Estimates for ideal, clean interfaces

* YCu5(0001)/CaAgAs(10-10) stack: ML-estimated r2SCAN+rVV10 (remark: this method failed a lab check: work of separation) work of separation W_sep 2.39 J/m^2
* tetragonal YSi2(001)/YMg(110) stack: ML-estimated r2SCAN+rVV10 work of separation W_sep 2.44 J/m^2
* TaSb2(001)/YRh2(100) stack: ML-estimated r2SCAN+rVV10 work of separation W_sep 3.55 J/m^2
* Cr(110) on Na2O(110) (antifluorite structure): ML-estimated r2SCAN+rVV10 (remark: this method failed a lab check: a work of adhesion's change between two substrates) work of separation W_sep 1.54 J/m^2
* CaSe(100)/AlF3(0001) stack: ML-estimated r2SCAN+rVV10 work of separation W_sep 0.37 J/m^2
* Pm-3m SrTl(100) on I-42m Ag2ZnSnS4(001): ML-estimated r2SCAN+rVV10 (remark: this method failed a lab check: work of separation) work of separation W_sep 2.5 J/m^2
* ZnGa2O4(100)/K2UO4(001) stack: ML-estimated r2SCAN+rVV10 work of separation W_sep 0.98 J/m^2
* Pm-3m Sc3InN(110) on I-42d AgAlTe2(110): ML-estimated r2SCAN+rVV10 (remark: this method failed a lab check: work of separation) work of separation W_sep 2.08 J/m^2